Values estimated by a neural network for known or invented materials.

We ran ML-r²SCAN+rVV10 on Ti-Zr-Hf-O glass (cation ratio Ti:Zr:Hf = 46:41:13) (remark: a learned potential made the glass) and found that its formation energy is -3.52 eV/atom.
We ran ML-r²SCAN+rVV10 on Se-Ti-Sn glass (16 at.% Ti and 8 at.% Sn, balance Se) (remark: a learned potential made the glass) and found that its formation energy is -0.46 eV/atom.